Approximate values from a learned model:

β-AlIn0.25Ga0.75O3/β-Al1.5In0.25Ga0.25O3 on β-Al1.5Ga0.5O3(010)
functional: an ML model of a dielectric-dependent hybrid + spin-orbit coupling
remark: this method failed a lab check
CBO (β-Al$_{1.5}$In$_{0.25}$Ga$_{0.25}$O$_{3}$ − β-AlIn$_{0.25}$Ga$_{0.75}$O$_{3}$): 0.38 eV

HfO$_{2}$–MgO–La$_{2}$O$_{3}$ glass (85.7 mol% HfO$_{2}$, 12.2 mol% MgO, 2 mol% La$_{2}$O$_{3}$)
functional: ML-r²SCAN+rVV10
remark: a learned potential made the glass
formation energy per atom (E$_{form}$): -3.67 eV atom⁻¹

Ca$_{4}$B$_{72}$P$_{24}$ glass (at.%)
functional: ML-r2SCAN
remark: a learned potential made the glass; the modulus is about 15% above a fully relaxed glass's
tensile modulus: 159 GPa

amorphous Al42Si35N23 oxide
functional: ML-r²SCAN+rVV10
remark: a learned potential made the glass
mass per unit volume: 2.79 g/cm³